Estimates, from a fitted model

For each compound: ML-estimated fundamental gap [electron-volts]; ML-estimated Vickers hardness H_V [gigapascals]; ML-estimated highest zone-center phonon frequency [cm⁻¹]; ML-estimated bulk modulus [GPa]; ML-estimated atomic volume [Å³]
Nd₃AsO₅Cl₂ | 4.07 4.0 708 82 17.01
AlLi5S4 | 4.50 2.4 511 42.8 16.85
beryllium zinc oxide (Be₀.₁₁Zn₀.₈₉O) (P6₃mc) | 3.59 5.6 705 148 11.42
MnNa₂Se₈Sn₃ | 1.49 1.1 258 25.6 27.6
yttrium aluminum nitride (Y₀.₄₂Al₀.₅₈N) | 3.99 14 788 153 12.47
strontium indium arsenide (Sr₃In₂As₄) (C2/c) | 0.85 3.1 220 46.0 28.4
Ba₃Ge₀.₆₅Bi₂.₃₅Se₈ | 0.84 1.3 238 36.8 30.3
potassium oxide (KO₁₅) | 2.38 1.3 1510 11.0 14.62
AlPS9Tb4 | 2.45 4.3 511 68 21.2
chromium cadmium nickel sulfide (Cr₄CdNiS₈) | 1.00 5.0 395 92 17.91
Bi₂Te₂Se₀.₇₅S₀.₂₅O₁₀ | 3.60 2.8 927 43.0 15.04
V0.95Fe0.05O2 | 0.76 10 798 179 10.57
Ti2La2Te2O5 | 0.65 4.9 629 63 18.17
Bi₄.₅Sb₀.₅NO₁₀ (P2₁/c) | 2.82 2.6 1087 58 15.45
BaCl0.95O0.05I | 5.67 0.75 209 28.6 34.9
yttrium aluminum sulfide (Y₀.₃Al₀.₇S) | 2.35 3.0 459 50 21.6
Ba₂As₂O₅ | 3.61 2.6 794 45.6 18.10
HgCdCs₂SeS₂ | 2.51 1.0 323 21.4 32.3
copper gallium indium telluride (CuGa₀.₁In₀.₉Te₂) | 1.02 1.9 191 43.0 29.3
aluminum indium nitride (Al₀.₅₈In₀.₄₂N) | 3.15 12 764 172 12.24
Ba3SI3Br | 4.45 0.8 178 24.5 38.6
Al₄GeS₆.₅Se₀.₅ | 3.26 3.1 515 36.0 22.2
Na₀.₂₅K₀.₇₅CuAsO₄ | 2.51 4.0 938 47.6 14.23
Y₂Ca₃H₆SF₈O₈ | 7.30 2.5 2227 64 11.28